These calculated values have been blurred a little, so none is exact

- baddeleyite-type hafnium oxide, Ta–N complex (Ta_Hf–N_i): approximate HSE06 hybrid DFT (remark: Ta_Hf–N_i(-2) can rearrange into a lower defect; Ta_Hf–N_i can rearrange into a lower defect) transition level below conduction band (-2/-3) 0.49 eV
- MgO (magnesium oxide) (space group Fm-3m), B–N complex (BMg–NO): approximate HSE06 hybrid DFT transition level below conduction band (0/-2) 0.45 eV
- wurtzite zinc oxide, Sn at the Zn position (SnZn): approximate HSE06 hybrid DFT (remark: at or just beyond a band edge in HSE06) transition level below conduction band (+1/0) -0.29 eV
- zircon (ZrSiO4), F–H complex (F_O–H_i): approximate HSE06 hybrid DFT transition level below conduction band (+2/0) 2.02 eV
- Si2N2O (disilicon dinitride oxide) (space group Cmc21), Al–C complex (AlSi–CN): approximate HSE06 hybrid DFT transition level below conduction band (-1/-2) 2.62 eV
- wurtzite GaN (space group P63mc), B on Ga's site next to interstitial F: approximate HSE06 hybrid DFT (remark: B_Ga–F_i(+1) can rearrange into a lower defect; B_Ga–F_i can rearrange into a lower defect; the host may rearrange around B_Ga–F_i(+1)) transition level below conduction band (+1/0) 2.35 eV
- wurtzite aluminum nitride, Sc–Y complex (ScAl–YAl): approximate HSE06 hybrid DFT transition level below conduction band (+1/0) 5.57 eV